This document contains no calculations or measurements, only machine-learned estimates of what each named method would give. Some random noise has been added.

With ML-predicted HSE06, the binding energy (energy released when two neutral defects form a neutral pair) for the S_O substitutional defect directly beside Pt at an interstitial site in bixbyite In2O3 is 0.6 eV.
For the Pt interstitial and Ca occupying one Zr site side by side in ZrO2 (P21/c), we find the ML-predicted HSE06 pair binding strength (energy by which the neutral pair lies below its separate neutral constituents) to be 5.2 eV.
Next is Co occupying one Zr site directly beside one B atom in place of a host Hf atom in HfZrO4 (Pc), where ML-predicted HSE06 puts the neutral binding energy (referenced to the two isolated neutral defects, positive if pairing is favoured) at about 0.4 eV.
For the nearest-neighbour pair of one H atom in place of a host O atom and C on the Ce sublattice in CeO2, the ML-predicted HSE06 binding energy (drop in energy from two distant neutral defects to one neutral pair) is about 3.8 eV.
For one Ni atom in place of a host W atom in the first coordination shell of Mg occupying one W site in monolayer WSe2, ML-predicted HSE06 gives the defect-pair binding energy (all species neutral, positive for attraction) as 0.9 eV.
Next is one Ta atom in an interstitial position with the Ti interstitial as its nearest neighbour in cubic BN (remark: all defects neutral), where ML-predicted HSE06 puts the pairwise binding energy at about 3.66 eV.
Within the ML-predicted HSE06 approximation, the binding energy (separated minus paired, all defects neutral) for Sc on the In sublattice and Sc substituting for In on neighbouring sites in zinc-blende InP takes the value 0.41 eV.
ML-predicted HSE06 predicts the binding energy (energy released when two neutral defects form a neutral pair) for Cr on the Te sublattice and Sb at a site normally held by Te on neighbouring sites in monolayer MoTe2 to be 1.17 eV.
The value we adopt for the ML-predicted HSE06 neutral-state binding energy of a complex of the Ag_Zn substitutional defect and an interstitial S atom at nearest-neighbour separation in zinc-blende ZnS is about 0.87 eV.
